Estimates for ideal, clean interfaces

[ML-estimated r2SCAN+rVV10] In (001)/LiGa (100) stack: work of separation W_sep = 1.22 J/m^2
[ML-estimated r2SCAN+rVV10] Zr₃Te (100)/VN (100) stack: work of separation W_sep = 2.42 J/m^2